Estimates for ideal, clean interfaces

ML-estimated r2SCAN+rVV10 predicts that a film of cubic TbZn (100) on tetragonal CuAu (110) has a separation work of 3.14 J m-2.
ML-estimated r2SCAN+rVV10 predicts that a film of cubic Li (110) on cubic AlSb (111)A (remark: this method failed a lab check: work of separation) has a separation work of 1.36 J m-2.
ML-estimated r2SCAN+rVV10 gives P-3m1 Ta2C(0001) on P42/m La2Pd2O5(110) (remark: this method failed a lab check: work of separation) a separation work of 3.31 J m-2.
ML-estimated r2SCAN+rVV10 predicts that Pnnm PtGe2(110) on Fm-3m Co2FeAl(100) has a separation work of 3.6 J m-2.
ML-estimated r2SCAN+rVV10 predicts that a film of cubic LaPt2 (111) on trigonal TiSe2 (0001) has a separation work of 1.7 J m-2.
ML-estimated r2SCAN+rVV10 gives a film of cubic ScAuSn (100) on cubic TaRuSb (100) a separation work of 3.69 J m-2.
ML-estimated r2SCAN+rVV10 predicts that Cmcm ScSi(001) on Im-3m Ra(110) has a separation work of 1.16 J m-2.
ML-estimated r2SCAN+rVV10 gives Fm-3m NbN(100) on Immm K2PtS2(001) (remark: this method failed a lab check: work of separation) a separation work of 0.33 J m-2.
ML-estimated r2SCAN+rVV10 predicts that a film of tetragonal Hf3Te2 (001) on cubic Cu (110) has a separation work of 1.08 J m-2.
ML-estimated r2SCAN+rVV10 predicts that a film of orthorhombic Ba3GeO (010) on cubic MgSc2S4 (100) has a separation work of 1.8 J m-2.
ML-estimated r2SCAN+rVV10 predicts that P-6m2 MoC(10-10) on C2/c V2Se9(110) (remark: this method failed a lab check: work of separation) has a separation work of 1.34 J m-2.
ML-estimated r2SCAN+rVV10 predicts that a film of tetragonal FePt (001) on monoclinic Ba2Bi2O5 (100) (remark: this method failed a lab check: work of separation) has a separation work of 1.66 J m-2.
ML-estimated r2SCAN+rVV10 gives a film of cubic NaCl (100) on cubic Cu3VS4 (100) a separation work of 0.58 J m-2.
ML-estimated r2SCAN+rVV10 gives P63/mmc Ru(0001) on Fm-3m Li2Se(111) (remark: this method failed a lab check: work of separation) a separation work of 1.05 J m-2.
ML-estimated r2SCAN+rVV10 gives P4/mbm Ta3B2(110) on C2/m CuAl(11-2) a separation work of 4.07 J m-2.
ML-estimated r2SCAN+rVV10 gives a film of orthorhombic LaRh (010) on cubic ZrRh3 (111) a separation work of 2.83 J m-2.